Neural-network predictions (not first-principles results).

CuYSrS3 (Pnma, no. 62), (111) surface plane, from the bulk band edges
functional: ML-r2SCAN+rVV10
ionisation energy: 4.93 eV

Al3ScO6 (Cm, no. 8), (20-1) surface plane, from the bulk band edges
functional: ML-r2SCAN
ionisation energy: 8.03 eV

ZnNbMg3NaO6 (P4322, no. 95), (110) surface plane, from the bulk band edges
functional: ML-r2SCAN
ionisation energy: 2.80 eV

BeHg2MgS4 (I-42m, no. 121), (001) surface plane, from the bulk band edges
functional: ML-r2SCAN+rVV10
ionisation energy: 5.90 eV

Mg2SrBaC4O12 (R-3, no. 148), (10-14) surface plane, from the bulk band edges
functional: ML-r2SCAN
ionisation energy: 6.47 eV

K2HfI6 (Fm-3m), (110) surface, from the bulk band edges
functional: ML-HSE06
ionisation energy: 6.56 eV

Al2CaO4 (Pnma, no. 62), (001) surface plane, from the bulk band edges
functional: ML-r2SCAN
ionisation energy: 6.88 eV

AgYOS (Pcca, no. 54), (111) surface plane, from the bulk band edges
functional: ML-r2SCAN+U
ionisation energy: 5.28 eV

In2AgSbTe2 (I-4m2, no. 119), (001) surface plane, from the bulk band edges
functional: ML-HSE06
ionisation energy: 5.09 eV

V6Al4Mg3O24 (P-1, no. 2), (010) surface plane, from the bulk band edges
functional: ML-r2SCAN+U
ionisation energy: 8.17 eV

In2Sc6SiO13 (P21/c, no. 14), (010) surface plane, from the bulk band edges
functional: ML-HSE06
ionisation energy: 5.71 eV

Pb2CoMnO6 (P63mc), (20-21) surface, from the bulk band edges
functional: ML-r2SCAN
ionisation energy: 5.42 eV